Surrogate-model predictions

Formula; Theory; Remark; Work of separation [J/m2]
Fm-3m Li3Sb(111) on P-3m1 Nd2O3(0001); estimated r2SCAN+rVV10; -; 0.8
LiOH(001) with an AlF3(01-12) overlayer; estimated r2SCAN+rVV10; -; 0.2
Zr2Se(010) with a ZrSiS(001) overlayer; estimated r2SCAN+rVV10; -; 1.6
KH(100) with a BaSnO3(100) overlayer; estimated r2SCAN+rVV10; -; 2
PtGe2(101) with an YPt3(100) overlayer; estimated r2SCAN+rVV10; -; 3.3
ZnGa2Te4(001) with a PbZrO3(001) overlayer; estimated r2SCAN+rVV10; -; 1
MoSe2(0001) with a Ni3B(010) overlayer; estimated r2SCAN+rVV10; this method failed a lab check: work of separation; 1.5
RbIO3(11-20) with a ZnSe2(110) overlayer; estimated r2SCAN+rVV10; -; 0.7
NdS(100) with a LaCd(111) overlayer; estimated r2SCAN+rVV10; -; 1.1
Cu2CdSnS4(001) with a Rb2Se(110) overlayer; estimated r2SCAN+rVV10; -; 0.7
Sr2PdO3(001) with a Ta2C(0001) overlayer; estimated r2SCAN+rVV10; this method failed a lab check: work of separation; 1.9
TiRe(100) with an Y3Ge5(011) overlayer; estimated r2SCAN+rVV10; -; 4.3